Values estimated by a neural network for possibly hypothetical materials (not first-principles results):

* ScSbO3 (C2/c), at 300 K: ML-r²SCAN+U median heat-carrier MFP 46 nm